InAl31Bi16P16 (C2, #5) by ML-HSE06 -> predicted VBM–CBM gap 1.3 eV
BaCaBe10P8 (R-3m) by ML-HSE06 -> predicted VBM–CBM gap 0.7 eV